Calculated results with some random noise added

| formula | space group | system | functional | remark | result |
|---|---|---|---|---|---|
| polar orthorhombic HfO2 | - | La at a Hf site paired with Zr replacing a Hf atom | approximate HSE06 | the host may rearrange around La_Hf–Zr_Hf(+2); the host may rearrange around La_Hf(+2) | binding energy associated with La_Hf(+2) + Zr_Hf(0) → La_Hf–Zr_Hf(+2) -0.3 eV |
| bixbyite Y2O3 | - | Ag atom at an interstitial site in the +1 charge state | approximate r2SCAN | - | rate-limiting migration barrier (in all three dimensions) 0.86 eV |
| zinc-blende GaP | - | Zn on Ga's site next to a vacancy of Ga | approximate HSE06 | Zn_Ga–v_Ga(0) can rearrange into a lower defect; the host may rearrange around Zn_Ga–v_Ga(0); Zn_Ga–v_Ga can rearrange into a lower defect; v_Ga can rearrange into a lower defect | pair binding energy at total charge 0 0.81 eV |
| wurtzite AlN | P63mc | nearest-neighbor pair of a Zr_Al substitution and hafnium on the aluminum site | approximate HSE06 | - | energy released by the reaction Hf_Al(0) + Zr_Al(-1) → Hf_Al–Zr_Al(-1) 1.79 eV |
| quartz-type GeO2 | - | nearest-neighbour configuration of the H_i defect and a vacancy on the O sublattice | approximate HSE06 | the host may rearrange around H_i(-1) | binding energy (positive if they attract) (Fermi level at the conduction band's bottom) 0.34 eV |
| alpha-Al2O3 | R-3c | O interstitial with an extra O atom between lattice sites as its nearest neighbour | approximate HSE06 | - | energy gain upon O_i(-2) + O_i(0) → O_i–O_i(-2) 1.04 eV |
| silicon | - | 0 state of Ti on interstitial sites, unpaired electrons: 2 | approximate r2SCAN | - | hopping barrier for long-range diffusion (in all three dimensions) 2.25 eV |
| α-quartz SiO2 | - | O_i defect next to the O_i defect | approximate HSE06 | - | neutral complex dissociation energy 1.68 eV |
| Ge-I | - | interstitial O directly beside In occupying one Ge site | approximate HSE06 | - | binding energy (positive if they attract) (Fermi level at the valence band's top) 0.13 eV |
| bulk 2H-MoS2 | - | complex of the Mo vacancy and a V_Mo vacancy | approximate HSE06 | v_Mo–v_Mo(-1) can rearrange into a lower defect; v_Mo–v_Mo can rearrange into a lower defect; the host may rearrange around v_Mo–v_Mo(-1) | thermodynamic charge transition level (-1/-2) from the valence band 0.5 eV |
| ZnS | - | interstitial Hf atom in the +2 charge state, zinc-blende | approximate r2SCAN | - | diffusion barrier (in all three dimensions) 0.69 eV |
| HfZrO4 | Pc | first-neighbour pair formed by Ti on the Hf sublattice and the Sc-on-Hf substitution, an ordered alloy | approximate HSE06 | - | binding energy of the -1 complex 0.44 eV |
| hexagonal La2O3 | - | F on O's site next to a vacancy of O | approximate HSE06 | - | binding energy associated with F_O(+1) + v_O(+2) → F_O–v_O(+3) -0.41 eV |
| LaAlO3 | R-3c | +5 state of interstitial P atoms, rhombohedral | approximate r2SCAN | r2SCAN's barrier changed by +0.54 eV from the smaller supercell to the larger, so it may not be converged in the cell's size | energy barrier for diffusion (excluding formation) (in all three dimensions) 1.18 eV |
| β-Ga2O3 | - | Ti occupying one Ga site directly beside N at a site normally held by O | approximate HSE06 | - | binding energy when E_F lies at mid-gap 0.09 eV |
| monoclinic ZrO2 | P21/c | V_O-V_O complex | approximate HSE06 | - | +2/+1 level relative to the VBM 4.06 eV |
| SiGe, ordered as zinc blende (the real alloy is random) | - | tin at a germanium site beside a tin atom occupying a germanium site | approximate HSE06 | Sn_Ge–Sn_Ge(0) can rearrange into a lower defect; Sn_Ge(0) can rearrange into a lower defect | charge-conserving binding energy for Sn_Ge(0) + Sn_Ge(0) → Sn_Ge–Sn_Ge(0) -0.45 eV |
| CdTe | - | Ru interstitial carrying total charge 0, zinc-blende, unpaired electrons: 2 | approximate r2SCAN | The search reached its limit of time before it had tried every likely hop, so a lower path is likelier than usual | long-range migration barrier (in all three dimensions) 0.4 eV |
| Cu2O | Pn-3m | interstitial K diffusion, cuprite, charge +1 | approximate r2SCAN | - | hopping barrier for long-range diffusion (in all three dimensions) 0.15 eV |
| ZrSiO4 | I41/amd | P-on-Si substitution directly beside interstitial H | approximate HSE06 | - | energy lowering upon pairing, P_Si(+1) + H_i(+1) → P_Si–H_i(+2) -0.08 eV |
| wurtzite GaN | - | 1NN complex of a single Mn atom replacing Ga with the C-on-Ga substitution | approximate HSE06 | - | E(+2/+1) − E_VBM 0.89 eV |
| 4H-SiC | P63mc | C_i-C_i complex | approximate HSE06 | - | pair binding energy for a Fermi level at the valence band's top 1.56 eV |
| bixbyite In2O3 | Ia-3 | complex of Mo substituting for In and a F interstitial | approximate HSE06 | - | location of ε(+1/0) above the valence band edge 2.46 eV |
| β-Si3N4 | - | nearest-neighbor pair of boron on the silicon site and boron at a silicon site | approximate HSE06 | - | pair binding energy (B_Si(-1) + B_Si(-1) → B_Si–B_Si(-2)) -1.01 eV |